Properties predicted by machine learning for possibly hypothetical materials:

According to ML-r2SCAN with HSE06 band edges, an Al atom occupying a Mg lattice site in magnesium niobate [#60] (remark: further charges may be stable) has a charge-state transition level (+/0) referenced to the VBM of 4.30 eV. According to ML-hybrid DFT (HSE06), a Bi atom occupying a W lattice site in W2O4(P2O7) [#62] (remark: further charges may be stable) has a charge-state transition level (+/0) referenced to the VBM of 1.33 eV.